Estimates from a network trained on simulations for materials that may not exist (not first-principles results)

| Compound | Symmetry | Theory | Electronic polarisability [Å³ per formula unit] |
|---|---|---|---|
| Sn3SI3Br | P2_1/m, No. 11 | ML-HSE06 | 45.0 |
| Pb4SiO6 | Cc, No. 9 | ML-r²SCAN | 26.9 |
| Ba2LaNbO6 | I4/m, No. 87 | ML-HSE06 | 20.2 |
| Y2AgSbS5 | Ima2, No. 46 | ML-r²SCAN | 35.2 |
| Th2O(PO4)2 | Cmce, No. 64 | ML-r²SCAN | 20.1 |
| TlCrTa2O8 | Pnma, No. 62 | ML-HSE06 | 20.8 |
| CaAl2TiO6 | C2/c | ML-HSE06 | 12.4 |
| Cs3KHf2O6 | P63/mcm | ML-PBEsol+U | 25.2 |
| Gd2Mn2O7 | Fd-3m | ML-r2SCAN and HSE06 | 19.0 |
| In2CoBrF7 | C2/m, No. 12 | ML-r2SCAN+U and HSE06 | 14.2 |
| SnCrAsO6 | P4_2nm, No. 102 | ML-HSE06 | 11.7 |
| CaNiZrO4 | Imma | ML-HSE06 | 10.5 |
| Fr4CdAs2 | R-3m, No. 166 | ML-r2SCAN and r2SCAN+rVV10 | 47.4 |
| Rb2Cr2O7 | C2/c, No. 15 | ML-HSE06 | 16.3 |
| SrPtTeO6 | P312, No. 149 | ML-HSE06 | 14.9 |
| Be16Ga2WS19 | Cc, No. 9 | ML-r2SCAN and r2SCAN+rVV10 | 61.2 |
| CaLi2GeTe4 | C2/m | ML-r²SCAN | 38.6 |
| Zn9Al4Sb4Se9 | I-4, No. 82 | ML-r²SCAN | 76 |
| Bi4Cr3O10 | I4/mmm | ML-r2SCAN+U and HSE06 | 35.8 |
| Ba3SrMg8Ga8N16 | I-42d, No. 122 | ML-HSE06 | 46.7 |
| Ga(SeH)Se | Pna2_1, No. 33 | ML-HSE06 | 11.9 |
| CaO2 | I4/mmm, No. 139 | ML-r²SCAN | 3.72 |
| BaThH6 | Pmma, No. 51 | ML-r2SCAN and r2SCAN+rVV10 | 13.9 |
| ScHfC2N5 | P-1, No. 2 | ML-r2SCAN and r2SCAN+rVV10 | 14.6 |